{"compound": "SnGeTe2", "space_group": "Pm", "system": "Ga_Ge", "method": "an ML model of the study of a defect (r2SCAN+rVV10, against HSE06's band edges)", "remark": "further charges may be stable", "formation energy of the defect with the Fermi level at mid-gap, under growth conditions that favour it [eV]": 0.32}